Estimates for ideal, clean interfaces

ZrRh3 (111)/Cu2SnTe3 (121) junction by surrogate r2SCAN+rVV10 → work per unit area to separate the interface into two free surfaces 2.7 J/m²